Surrogate-model predictions

A pair made of Cl in an interstitial position and Sn on a lattice site in diamond (carbon) was studied in ML-estimated HSE, where its complex binding energy (positive = bound) for neutral defects equals 0.48 eV.
Within ML-predicted HSE, a pair made of a substitutional Y impurity at the Si site and a substitutional Be impurity at the Si site in α-quartz silica (P3_221, #154) is found to have a complex binding energy (positive = bound) for (Be_{Si}–Y_{Si})³⁻ formed from Be_{Si}²⁻ + Y_{Si}⁻ of -1.65 eV.
Within surrogate r²SCAN, Al migration by the interstitial mechanism in ZrO2 (P21/c) (monoclinic, charge +3) is found to have a migration barrier of 2.25 eV.
A pair made of a substitutional Sn impurity at the Si site and a substitutional Al impurity at the Si site in zircon (ZrSiO4) was studied in ML-predicted HSE, where its complex binding energy (positive = bound) for EF at midgap equals 0 eV.